Calculated results with some random noise added

According to approximate DFT-HSE06, substitutional Sn on the In site next to substitutional Mg on the In site (SnIn–MgIn) in bixbyite indium oxide in Ia-3 has a pair binding energy for (Mg$_{\mathrm{In}}$–Sn$_{\mathrm{In}}$)$^{0}$ from Mg$_{\mathrm{In}}^{-}$ + Sn$_{\mathrm{In}}^{+}$ (energy cost of separating the pair) of 0.32 eV.

At the approximate DFT-HSE06 level, a vacancy of Si next to interstitial H in ZrSiO4 in I41/amd (remark: the host may rearrange around v_Si–H_i(0); the host may rearrange around v_Si(-1); v_Si can rearrange into a lower defect) shows a pair binding energy for (V$_{\mathrm{Si}}$–H$_{\mathrm{i}}$)$^{0}$ from V$_{\mathrm{Si}}^{-}$ + H$_{\mathrm{i}}^{+}$ (energy cost of separating the pair) of 2.37 eV.

At the approximate DFT-HSE06 level, interstitial Hf diffusion in wurtzite gallium nitride (q=+4) (remark: In r2SCAN a form with the displaced host atom further from the guest, or the host further rearranged, lies up to 0.2 eV below the lowest compact form) shows an E$_{m}$ in the (0 0 1) plane of 1.71 eV.

According to approximate DFT-HSE06, an O interstitial (O$_{\mathrm{i}}$) in monoclinic gallium oxide has an ε(+/0) − E$_{v}$ of 0.72 eV.

At the approximate DFT-HSE06 level, an Al-vacancy complex (VSi–AlSi) in diamond cubic silicon in Fd-3m shows a pair binding energy for (Al$_{\mathrm{Si}}$–V$_{\mathrm{Si}}$)$^{-}$ from Al$_{\mathrm{Si}}^{-}$ + V$_{\mathrm{Si}}^{0}$ (energy cost of separating the pair) of 1.04 eV.

At the approximate DFT-HSE06 level, F on O's site next to a vacancy of Zr in monoclinic ZrO2 in P21/c (remark: the host may rearrange around F_O–v_Zr(0); F_O–v_Zr can rearrange into a lower defect) shows an E$_{c}$ − ε(0/3−) of 3.39 eV.

According to approximate DFT-HSE06, Nb on Hf's site next to interstitial O in monoclinic HfO2 in P21/c (remark: the host may rearrange around Nb_Hf–O_i(-3)) has a pair binding energy for Fermi level at the conduction band minimum (energy cost of separating the pair) of -0.22 eV.

At the approximate DFT-HSE06 level, Si on C's site next to a vacancy of C in C in Fd-3m shows an ε(0/−) − E$_{v}$ of 1.08 eV.

At the approximate DFT-HSE06 level, substitutional Sc on the Hf site next to substitutional C on the O site (ScHf–CO) in monoclinic ordered Hf$_{0.5}$Zr$_{0.5}$O$_{2}$ in Pc (an ordered alloy) shows an ε(−/3−) − E$_{v}$ of 3.74 eV.

At the approximate DFT-HSE06 level, a H interstitial next to a F interstitial (H$_{\mathrm{i}}$–F$_{\mathrm{i}}$) in cubic calcium fluoride in Fm-3m shows a pair binding energy for neutral defects (energy cost of separating the pair) of 5.73 eV.

According to approximate DFT-r2SCAN, interstitial Br diffusion in bulk 2H-tungsten diselenide (q=+1) has an E$_{m}$ in the (0 0 1) plane of 0.3 eV.

According to approximate DFT-HSE06, the N vacancy next to substitutional Si on the B site (VN–SiB) in h-boron nitride in P6$_{3}$/mmc has a pair binding energy for (Si$_{\mathrm{B}}$–V$_{\mathrm{N}}$)$^{-}$ from Si$_{\mathrm{B}}^{-}$ + V$_{\mathrm{N}}^{0}$ (energy cost of separating the pair) of 3.68 eV.

According to approximate DFT-r2SCAN, interstitial H diffusion in bulk 2H-tungsten disulfide (q=+1) has an E$_{m}$ in the (0 0 1) plane of 0.6 eV.

According to approximate DFT-HSE06, the Ga vacancy next to substitutional Mg on the Ga site (VGa–MgGa) in zinc-blende gallium phosphide in F-43m (remark: Mg_Ga–v_Ga(0) can rearrange into a lower defect; Mg_Ga–v_Ga(-1) can rearrange into a lower defect; Mg_Ga–v_Ga can rearrange into a lower defect) has an ε(0/−) − E$_{v}$ of 0.1 eV.

According to approximate DFT-HSE06, substitutional Ti on the Hf site next to substitutional Al on the Si site (TiHf–AlSi) in zircon-type hafnium silicate has a pair binding energy for (Al$_{\mathrm{Si}}$–Ti$_{\mathrm{Hf}}$)$^{+}$ from Al$_{\mathrm{Si}}^{+}$ + Ti$_{\mathrm{Hf}}^{0}$ (energy cost of separating the pair) of 0.38 eV.

According to approximate DFT-HSE06, Al on Si's site next to C on N's site in Si2N2O in Cmc21 (remark: the host may rearrange around Al_Si–C_N(+2)) has a pair binding energy for (Al$_{\mathrm{Si}}$–C$_{\mathrm{N}}$)$^{2+}$ from Al$_{\mathrm{Si}}^{+}$ + C$_{\mathrm{N}}^{+}$ (energy cost of separating the pair) of 1.56 eV.

According to approximate DFT-r2SCAN, K migration by the interstitial mechanism in ZnTe in F-43m (zinc-blende, charge +1) (remark: The lowest form's or the saddle's largest moves, in the smaller cell and then in HSE06, add up to over 0.8 Å, so HSE06's value is less sure) has a migration barrier in all three dimensions of 1.16 eV.

At the approximate DFT-HSE06 level, substitutional Ta on the Mo site next to substitutional P on the S site (TaMo–PS) in 2H-molybdenum disulfide shows a pair binding energy for Fermi level at the conduction band minimum (energy cost of separating the pair) of -0.74 eV.

According to approximate DFT-HSE06, Ag on Zn's site next to Cl on S's site in zinc-blende ZnS in F-43m has a pair binding energy for (Ag$_{\mathrm{Zn}}$–Cl$_{\mathrm{S}}$)$^{+}$ from Ag$_{\mathrm{Zn}}^{0}$ + Cl$_{\mathrm{S}}^{+}$ (energy cost of separating the pair) of 0.47 eV.

According to approximate DFT-HSE06, substitutional Zr on the Sc site next to substitutional Mg on the Sc site (ZrSc–MgSc) in C-type scandium oxide has a pair binding energy for neutral defects (energy cost of separating the pair) of 4.98 eV.

At the approximate DFT-HSE06 level, F on O's site next to F on O's site in α-quartz GeO2 in P3121 shows an ε(0/2−) − E$_{v}$ of 5.2 eV.

At the approximate DFT-HSE06 level, the In vacancy next to substitutional Al on the Ga site (VIn–AlGa) in monoclinic IGZO in P2/m (an ordered alloy) (remark: Al_Ga–v_In(-2) can rearrange into a lower defect; Al_Ga–v_In can rearrange into a lower defect) shows a pair binding energy for (Al$_{\mathrm{Ga}}$–V$_{\mathrm{In}}$)$^{2-}$ from Al$_{\mathrm{Ga}}^{0}$ + V$_{\mathrm{In}}^{2-}$ (energy cost of separating the pair) of 0.13 eV.

According to approximate DFT-r2SCAN, interstitial As diffusion in diamond-cubic germanium (q=0, unpaired electrons: 1) has a migration barrier in all three dimensions of 0.33 eV.

According to approximate DFT-HSE06, Mg on Al's site next to Zr on Al's site in α-Al2O3 in R-3c has a pair binding energy for neutral defects (energy cost of separating the pair) of 5.81 eV.

According to approximate DFT-HSE06, substitutional Mg on the Si site next to substitutional Al on the Si site (MgSi–AlSi) in β-silicon nitride has an ε(−/2−) − E$_{v}$ of 0.87 eV.

According to approximate DFT-HSE06, substitutional Ta on the Sn site next to substitutional N on the O site (TaSn–NO) in tetragonal rutile tin dioxide has a pair binding energy for neutral defects (energy cost of separating the pair) of 1.29 eV.

According to approximate DFT-HSE06, the O vacancy next to substitutional Cu on the Zn site (VO–CuZn) in wurtzite zinc oxide has an ε(+/−) − E$_{v}$ of 1.71 eV.

At the approximate DFT-r2SCAN level, Fe migration by the interstitial mechanism in SnO in P4/nmm (tetragonal, charge +1, unpaired electrons: 3) shows an E$_{m}$ in the (0 0 1) plane of 0.5 eV.

According to approximate DFT-HSE06, substitutional Y on the La site next to substitutional F on the O site (YLa–FO) in hexagonal lanthanum oxide (remark: a level of F_O(0) may be missing) has a pair binding energy for neutral defects (energy cost of separating the pair) of 0.19 eV.

At the approximate DFT-r2SCAN level, Zr migration by the vacancy mechanism in Al in Fm-3m (fcc, on Al's site, paired with a vacancy of Al) shows a migration barrier in all three dimensions of 0.81 eV.

At the approximate DFT-HSE06 level, interstitial B diffusion in wurtzite beryllium oxide (q=+3) (remark: r2SCAN's barrier changed by +0.32 eV from the smaller supercell to the larger, so it may not be converged in the cell's size) shows a migration barrier in all three dimensions of 1.4 eV.

At the approximate DFT-HSE06 level, Be on Ga's site next to a vacancy of Ga in zinc-blende GaAs in F-43m (remark: Be_Ga–v_Ga can rearrange into a lower defect; v_Ga can rearrange into a lower defect) shows a pair binding energy for (Be$_{\mathrm{Ga}}$–V$_{\mathrm{Ga}}$)$^{-}$ from Be$_{\mathrm{Ga}}^{-}$ + V$_{\mathrm{Ga}}^{0}$ (energy cost of separating the pair) of -0.41 eV.